According to ML-r2SCAN, the Hf–Ag antisite pair in Hf2Ag (space group I4/mmm, no. 139) (charge: 0) has an energy to exchange two nearby atoms of 2.13 eV.